# ML estimates for real and hypothetical materials

When amorphous Y21.7B10.9Te6.2O61.2 is calculated with ML-r2SCAN+rVV10 (remark: a learned potential made the glass), the energy of formation from the elements is -3.07 eV/atom.
We ran ML-r2SCAN on the LuSi–InAs(100) interface and found that its interfacial energy σ is -0.16 J/m².
When the LaPd5–Ge(100) interface is calculated with ML-r2SCAN, the interfacial energy σ is -0.54 J/m².
When a (112) slab of tetragonal AlTi2Au (I4/mmm) is calculated with ML-r2SCAN, the work function Φ is 4.32 eV.
We ran ML-r2SCAN+rVV10 on the tetragonal MoSi2(001)/cubic KMgF3(100) interface (remark: this method failed a lab check) and found that its work of separation (WoS) is 0.53 J/m².
When Sr6PN2F3 (C2/m) is calculated with ML-HSE06, the predicted energy gap is 2.22 eV.
When a substitutional nitrogen impurity at the oxygen site (N_O) in ferroelectric orthorhombic HfO2 is calculated with ML-HSE06 (remark: further charges may be stable), the (0/+1) defect level above the top of the valence band is 1.79 eV.
We ran ML-r2SCAN on the (102) surface of LaY4Pd5 (P4/mmm) and found that its surface formation energy is 1.09 J/m².